Surrogate-model predictions

- Sb(0001) on BaF2(111) (fluorite structure): surrogate r2SCAN+rVV10 (remark: this method failed a lab check: a work of adhesion's change between two substrates) work of separation 0.23 J/m²
- pyrite-type RuTe2 (111) on a hexagonal BN (0001) substrate: surrogate r2SCAN+rVV10 work of separation 0.33 J/m²